Machine-learning estimates, not calculations

P-3m1 HfTe2(0001)/Fm-3m PaAs(100) by ML-predicted r²SCAN+rVV10 -> work of separation W_sep 0.68 J/m^2
Fm-3m Co2MnGa(110)/Pm-3m HoRh(110) by ML-predicted r²SCAN+rVV10 -> work of separation W_sep 3.39 J/m^2
Fm-3m Cu(100)/R-3c GaF3(01-12) by ML-predicted r²SCAN+rVV10 (remark: this method failed a lab check: work of separation) -> work of separation W_sep 0.62 J/m^2
R-3m NaScO2(0001)/I41/a SrWO4(101) by ML-predicted r²SCAN+rVV10 -> work of separation W_sep 1.14 J/m^2
Pm-3m MgAg(100)/P-3m1 Pr2O2S(01-11) by ML-predicted r²SCAN+rVV10 (remark: this method failed a lab check: work of separation) -> work of separation W_sep 0.79 J/m^2
P42/ncm AuI(001)/I-43m Ca4Al6O13(100) by ML-predicted r²SCAN+rVV10 -> work of separation W_sep 0.3 J/m^2
I4/mmm VNi3(112)/Pnma ScAlO3(110) by ML-predicted r²SCAN+rVV10 (remark: this method failed a lab check: work of separation) -> work of separation W_sep 1.99 J/m^2
Fm-3m LaSe(100)/Pmc21 AlGaN2(010) [wurtzite (10-10)] by ML-predicted r²SCAN+rVV10 (remark: this method failed a lab check: work of separation) -> work of separation W_sep 1.47 J/m^2